Q: What does ML-r²SCAN+rVV10 with HSE06 band edges give for BiFeO₃ (11-20) [R3c] covered by GaAs (110) [F-43m]?
A: The valence band offset E_v(GaAs) − E_v(BiFeO₃) is 2.17 eV.

Q: What does ML-r²SCAN+rVV10 with HSE06 band edges give for P-3m1 CaCd2P2(0001) on Pna21 ZnSiN2(010), fit 2?
A: The valence band offset E_v(CaCd₂P₂) − E_v(ZnSiN₂) is 1.59 eV.

Q: What does ML-r²SCAN+rVV10 with HSE06 band edges give for KNdTe₂ (10-14) [R-3m] covered by YScO₃ (100) [Pnma] (remark: 4f levels left out)?
A: The valence band offset E_v(YScO₃) − E_v(KNdTe₂) is -2.64 eV.

Q: What does ML-r²SCAN+rVV10 with HSE06 band edges give for SiC (110) [F-43m] covered by Ba₂ZnN₂ (001) [I4/mmm]?
A: The valence band offset E_v(Ba₂ZnN₂) − E_v(SiC) is 1.29 eV.

Task: estimate the ML-r²SCAN+rVV10 with HSE06 band edges result for SiO₂ (100) [I-42d] covered by LaAlO₃ (110) [Pm-3m].
Answer: valence band offset E_v(LaAlO₃) − E_v(SiO₂) 1.89 eV

Task: estimate the ML-r²SCAN+rVV10 with HSE06 band edges result for F-43m ErNiSb(110) on Pm-3m Ca3PN(100) (remark: 4f levels left out).
Answer: valence band offset E_v(ErNiSb) − E_v(Ca₃PN) 0.33 eV

Q: What does ML-r²SCAN+rVV10 with HSE06 band edges give for Fm-3m CaF2(110) on P-3m1 Mg3Sb2(10-11)?
A: The valence band offset E_v(CaF₂) − E_v(Mg₃Sb₂) is -6.78 eV.

Task: estimate the ML-r²SCAN+rVV10 with HSE06 band edges result for Cu₂ZnSnS₄ (001) [I-4] covered by Mg₂Si (111) [Fm-3m], fit 2.
Answer: valence band offset E_v(Mg₂Si) − E_v(Cu₂ZnSnS₄) 0.61 eV

Task: estimate the ML-r²SCAN+rVV10 with HSE06 band edges result for La₂Si₂O₇ (011) [P2₁/c] covered by Na₂O (110) [Fm-3m].
Answer: valence band offset E_v(Na₂O) − E_v(La₂Si₂O₇) 1.28 eV

Task: estimate the ML-r²SCAN+rVV10 with HSE06 band edges result for HfSe₂ (0001) [P-3m1] covered by NiFe₂O₄ (010) [Imma] [spinel (110)].
Answer: valence band offset E_v(NiFe₂O₄) − E_v(HfSe₂) -1.07 eV

Task: estimate the ML-r²SCAN+rVV10 with HSE06 band edges result for MgSe₂ (100) [Pa-3] covered by LiBr (110) [Fm-3m].
Answer: valence band offset E_v(LiBr) − E_v(MgSe₂) -1.85 eV

Q: What does ML-r²SCAN+rVV10 with HSE06 band edges give for Y₂O₃ (110) [Ia-3] covered by ZrMo₂O₈ (001) [C2/c]?
A: The valence band offset E_v(ZrMo₂O₈) − E_v(Y₂O₃) is -0.87 eV.

Q: What does ML-r²SCAN+rVV10 with HSE06 band edges give for InI (010) [Cmcm] covered by CsN₃ (112) [I4/mcm]?
A: The valence band offset E_v(CsN₃) − E_v(InI) is -1.85 eV.

Q: What does ML-r²SCAN+rVV10 with HSE06 band edges give for Ba₂SnO₄ (001) [I4/mmm] covered by Sr₃Ti₂O₇ (001) [I4/mmm]?
A: The valence band offset E_v(Sr₃Ti₂O₇) − E_v(Ba₂SnO₄) is 0.37 eV.

Q: What does ML-r²SCAN+rVV10 with HSE06 band edges give for Cs₂HgO₂ (001) [I4/mmm] covered by NaBr (110) [Fm-3m]?
A: The valence band offset E_v(NaBr) − E_v(Cs₂HgO₂) is -1.97 eV.

Task: estimate the ML-r²SCAN+rVV10 with HSE06 band edges result for Lu₂O₃ (110) [Ia-3] covered by GaAs (110) [F-43m].
Answer: valence band offset E_v(GaAs) − E_v(Lu₂O₃) 2.75 eV

Q: What does ML-r²SCAN+rVV10 with HSE06 band edges give for Ba₂HfS₄ (001) [I4/mmm] covered by CaH₂ (001) [Pnma]?
A: The valence band offset E_v(CaH₂) − E_v(Ba₂HfS₄) is -0.21 eV.

Task: estimate the ML-r²SCAN+rVV10 with HSE06 band edges result for Sr₂ZnN₂ (110) [I4/mmm] covered by SiC (110) [F-43m].
Answer: valence band offset E_v(SiC) − E_v(Sr₂ZnN₂) 0.01 eV

Task: estimate the ML-r²SCAN+rVV10 with HSE06 band edges result for Hf₂N₂S (0001) [P-3m1] covered by GeAsSe (001) [Pnna].
Answer: valence band offset E_v(GeAsSe) − E_v(Hf₂N₂S) -0.60 eV

Q: What does ML-r²SCAN+rVV10 with HSE06 band edges give for BaTiO₃ (100) [P4mm] covered by PdSe₂ (001) [Pbca]?
A: The valence band offset E_v(PdSe₂) − E_v(BaTiO₃) is 1.78 eV.

Task: estimate the ML-r²SCAN+rVV10 with HSE06 band edges result for LaVO₄ (100) [P2₁/c] covered by CsF (110) [Fm-3m].
Answer: valence band offset E_v(CsF) − E_v(LaVO₄) -0.44 eV

Q: What does ML-r²SCAN+rVV10 with HSE06 band edges give for ScAl₃N₄ (010) [Cm] [wurtzite (11-20)] covered by CaS (100) [Fm-3m]?
A: The valence band offset E_v(CaS) − E_v(ScAl₃N₄) is 0.36 eV.

Q: What does ML-r²SCAN+rVV10 with HSE06 band edges give for R-3m KLuS2(0001) on Pcca BiGaO3(010)?
A: The valence band offset E_v(KLuS₂) − E_v(BiGaO₃) is 0.94 eV.

Task: estimate the ML-r²SCAN+rVV10 with HSE06 band edges result for BaB₂O₄ (11-20) [R3c] covered by TiCoSb (110) [F-43m].
Answer: valence band offset E_v(TiCoSb) − E_v(BaB₂O₄) 4.13 eV